Q: What does ML-r²SCAN give for Al8 Ca3 O16 Pt1 (#8)?
A: The elastic stiffness C12 is 102 GPa.

Task: estimate the ML-r²SCAN result for Fe3 Zr4 (#191).
Answer: ε2^inter(2 eV) 27.0

Task: estimate the ML-r²SCAN result for O6 Pd2 Sc1 (#12).
Answer: DOS at EF 0.386 per eV per atom

Task: estimate the ML-r2SCAN+rVV10 with HSE06 band edges result for Bi₂Se₃O₁₀(110) on top of RuAs₂(010).
Answer: barrier height for electrons going from the substrate to the film 1.40 eV